VPt on CdSe(000-1); ML-r2SCAN with HSE06 band edges (remark: this method failed a lab check); n-SBH: 0.27 eV
rhombohedral Tc$_{2}$NbTaCaBaO$_{14}$ (No. 148); ML-r2SCAN; m$_{e}$*: 3.5 m_e
orthorhombic BAs$_{2}$ (No. 58), B vacancy, growth conditions giving the lowest defect formation energy; ML-r2SCAN with HSE06 band edges (remark: further charges may be stable); energy of defect formation with the Fermi level at the gap centre: 1.29 eV
Zr$_{82}$Hf$_{11}$Si$_{7}$ metallic glass; ML-r2SCAN (remark: a learned potential made the glass; the modulus is about 15% above a fully relaxed glass's); modulus of elasticity in tension: 75 GPa